Learned estimates of DFT results for known or invented materials (not calculations)

1. monolayer MoS2 on TiS2: ML-r²SCAN+rVV10 with HSE06 band edges (remark: this method failed a lab check) Schottky barrier height for electrons 1.61 eV